largely disordered YPb on amorphous Al2O3 | ML-r²SCAN (remark: a learned potential made the glass; this method failed a lab check) | WF_eff: 3.39 eV
CdAg2GeTeSe3 in Cm, monoclinic, interstitial S atom (S(i)) | ML-HSE (remark: further charges may be stable) | E(0/+) - E_VBM: 0.15 eV